## Y-Zr-Cu-Ga compound YZrCu₂Ga₂ in No. 187
ML-r2SCAN results
imaginary dielectric function ε2 (interband only) at 1.25 eV: 23.8

## Zr₃As₂Te in No. 63
ML-r2SCAN results
imaginary dielectric function ε2 (interband only) at 1.25 eV: 25.2